formula; symmetry; theory; result
Al5 Ga8 Pd2 Rh4 Ti3; Amm2; ML-r²SCAN; E_f -0.7 eV/atom
SrIn3SiSbAs2; Pmm2; ML-HSE; estimated band gap 0.2 eV